Machine-learning estimates, not calculations

Formula & System & Method & Remark & (0/-2) thermodynamic transition level above the valence band edge [eV] \\
\hline
baddeleyite-type hafnia & Cu–As complex (Cu_i–As_O) & surrogate HSE06 hybrid DFT & shallow levels aren't counted & 5.02 \\